# Output of a DFT surrogate for materials that may not exist (not calculations)

Formula, Space group, Case, Theory, Remark, Result
a-Si26.7Lu8O65.3, -, -, ML-r2SCAN+rVV10, a learned potential made the glass, Young's modulus 71 GPa
CuHgSe9Sn4, No. 111, -, ML-r2SCAN+rVV10, -, predicted band gap 0.0 eV
AgAl3Ba4Zn, No. 12, -, ML-r2SCAN, -, plasma frequency 2.0 eV
(110) Fe14In2Si3VZr5 surface, No. 2, -, ML-r2SCAN, -, surface energy 2.2 J/m2
(021) AuMg2Sc surface, No. 63, -, an ML model of the study of adsorption in HSE06+D4 (starting from r2SCAN+rVV10's structures), -, adsorption energy of S by HSE06+D4 -3.2 eV
trigonal Sm2O2S(0001) covered by cubic ZrO2(110), -, -, ML-r2SCAN+rVV10 with HSE06 band edges, 4f levels left out, valence offset (film less substrate) -0.9 eV
Cs2PbSe4Zn2, No. 12, -, ML-HSE06, -, predicted band gap 2.1 eV
CdFe4MgO8, No. 216, -, ML-r2SCAN+U, -, formation energy -1.8 eV/atom
1L SnS2 in contact with Pb(111), -, -, ML-r2SCAN+rVV10, -, unrelaxed work of separation 0.5 J/m²
Fr3Rb(TeO3)2, P-3m1, -, ML-r2SCAN+rVV10, -, formation energy -1.6 eV/atom
Ni8Sc3Sn, No. 160, -, ML-r2SCAN, -, phonon-limited resistivity at 300 K 54 μΩ cm
gallium oxide, No. 12, V_Ga, ML-r2SCAN, further charges may be stable, transition level above valence band (0/-1) 1.7 eV
magnesium chromate, No. 12, -, ML-HSE06, -, static dielectric constant 8
SiSe2, Fdd2, Be on Si's site, ML-DD-RSH-CAM, further charges may be stable, transition level above valence band (0/-1) 1.3 eV
Hf3NbO, Pm-3m, (100) surface, ML-r2SCAN, -, surface energy 1.8 J/m2
(201) C5Gd4 surface, No. 55, -, ML-r2SCAN+rVV10, -, surface energy 1.3 J/m2